Estimates for ideal, clean interfaces

the CoPt(101)/NbAu2(10-10) interface was studied in surrogate r²SCAN+rVV10, where its work of interfacial separation equals 4.99 J m-2.